{"compound": "Co–Lu–Se glass (22 at.% Co, 18 at.% Lu and 60 at.% Se)", "method": "ML-r2SCAN with HSE06's shift", "remark": "a learned potential made the glass; this method failed a lab check", "predicted Tauc gap [eV]": 1.98}
{"compound": "ZnSnP2(110)/SrBi2Ta2O9(100) interface", "method": "ML-r2SCAN+rVV10 with HSE06 band edges", "valence offset (film less substrate) [eV]": 2.47}
{"compound": "NbB/InP(100) interface", "method": "ML-r2SCAN", "interface energy [J/m²]": 1.07}
{"compound": "BePdI4", "space_group": "Ibam, #72", "method": "ML-HSE06", "predicted band gap [eV]": 2.02}
{"compound": "amorphous Si36Al36Hf28 oxide", "method": "ML-r2SCAN", "remark": "a learned potential made the glass", "static dielectric constant": 8.6}
{"compound": "AgGa3As2S2", "space_group": "P-4m2, #115", "method": "ML-r2SCAN+rVV10", "mean lattice thermal conductivity with one isotope of each element at 300 K by the Boltzmann equation in r2SCAN [W/(m K)]": 2.58}
{"compound": "LiSrGe2", "space_group": "Pnma", "system": "(101) surface", "method": "ML-r2SCAN", "work function [eV]": 2.65}
{"compound": "Na2Pd(SeO4)2", "space_group": "P-1, #2", "method": "ML-r2SCAN", "formation energy [eV/atom]": -1.07}